Estimated by a model fitted to DFT

monoclinic hafnium(IV) oxide, Ni-Nb pair (Ni(i)–Nb(Hf)) / ML-HSE06 / binding energy Eb (Nb(Hf)^+1 + Ni(i)^0 → (Nb(Hf)–Ni(i))^+1, energy cost of separating the pair) 0.35 eV
3C-carborundum, vacancy-Ge pair (V(Si)–Ge(Si)) / ML-HSE06 (remark: shallow levels aren't counted) / ε(0/-1) − Ev 1.42 eV
alpha-quartz silicon(IV) oxide (space group P3221), Li-F pair (Li(i)–F(i)) / estimated HSE06 (remark: shallow levels aren't counted) / ε(+1/0) − Ev 0.77 eV
α-aluminum(III) oxide, K-N pair (K(i)–N(O)) / ML-estimated HSE06 / binding energy Eb (neutral pair from neutral constituents, energy cost of separating the pair) 5.81 eV